# Neural-network predictions for known or invented materials

Formula & Symmetry & Functional & Bulk modulus B [GPa] \\
\hline
AlAgTe$_2$ & P3m1 & ML-r2SCAN & 48.7 \\
La2CoIn8 & P4/mmm & ML-r2SCAN & 60 \\
Ca3LaAl8 & R3m & ML-r2SCAN & 63 \\
RbY$_7$Cu$_{16}$O$_{32}$ & P2 & ML-r2SCAN+U & 158 \\
Mg$_5$S$_{10}$Si$_{16}$ & F-43m & ML-r2SCAN & 71 \\
IrZnIn & Imma & ML-r2SCAN & 147 \\
La$_2$CoH$_6$ & Fm-3m & ML-r2SCAN & 77 \\
FeCr2VO6 & R3 & ML-r2SCAN & 226 \\
Ba$_2$Pt$_3$Zn$_2$ & C2/m & ML-r2SCAN & 66 \\
YSc$_3$Pt$_{12}$ & Pm & ML-PBEsol & 216 \\
CaAl$_2$GeO$_6$ & C2/c & ML-r2SCAN & 88 \\
Na$_2$Sc$_3$In$_3$Se$_8$S$_2$ & I2$_1$2$_1$2$_1$ & ML-r2SCAN+rVV10 & 51.6 \\
ordered Si$_{0.5}$Ge$_{0.5}$Se$_2$S$_6$ & C222$_1$ & ML-r2SCAN+rVV10 & 12.3 \\
Sr$_3$Rh$_7$B$_2$ & R-3m & ML-r2SCAN & 132 \\
CoCr$_2$V$_3$(PO$_4$)$_6$ & P1 & ML-r2SCAN+U & 151 \\
Sr$_4$HfZnSb$_2$N$_7$ & P1 & ML-r2SCAN+rVV10 & 74 \\